{"compound": "Li₂LuYTe₄", "space_group": "P2/m", "system": "point defect Va_Li, Δμ at the growth limit of lowest defect ΔH_f", "method": "ML-r²SCAN+rVV10 with HSE06 band edges", "remark": "further charges may be stable", "defect formation energy at mid-gap [eV]": 0.14}
{"compound": "TlVO(SO₄)₂", "space_group": "P2₁2₁2₁", "system": "point defect Sb_V, Δμ at the growth limit of lowest defect ΔH_f", "method": "ML-r²SCAN with HSE06 band edges", "remark": "further charges may be stable", "defect formation energy at mid-gap [eV]": 1.18}
{"compound": "molybdenum ditelluride", "space_group": "R3m", "system": "point defect Nb_Mo, Δμ at the growth limit of lowest defect ΔH_f", "method": "ML-r²SCAN+rVV10 with HSE06 band edges", "remark": "further charges may be stable", "defect formation energy at mid-gap [eV]": -0.25}
{"compound": "Na₃BiSe₃", "space_group": "R3c", "system": "point defect Hᵢ", "method": "an ML model of the study of a defect (r²SCAN, against HSE06's band edges)", "remark": "further charges may be stable", "defect formation energy for a midgap Fermi level, minimized over the allowed atomic chemical potentials [eV]": 1.47}
{"compound": "ordered Hg₀.₂₅Zn₀.₇₅Te", "space_group": "Pmc2₁", "system": "point defect N_Te, Δμ at the growth limit of lowest defect ΔH_f", "method": "ML-r²SCAN with HSE06 band edges", "remark": "further charges may be stable", "defect formation energy at mid-gap [eV]": 2.72}
{"compound": "magnesium germanium phosphide", "space_group": "I4̄2d", "system": "point defect Ga_Ge, Δμ at the growth limit of lowest defect ΔH_f", "method": "ML-r²SCAN with HSE06 band edges", "remark": "further charges may be stable", "defect formation energy at mid-gap [eV]": 0.48}
{"compound": "Ca7Hf(BO3)6", "space_group": "R-3", "system": "Ca on Hf's site, in the growth that favours it most", "method": "ML-r²SCAN with HSE06 band edges", "remark": "further charges may be stable", "defect formation energy at mid-gap [eV]": -0.31}
{"compound": "strontium sulfide", "space_group": "Fm3̄m", "system": "point defect N_S, Δμ at the growth limit of lowest defect ΔH_f", "method": "ML-r²SCAN+rVV10 with HSE06 band edges", "remark": "further charges may be stable", "defect formation energy at mid-gap [eV]": 1.43}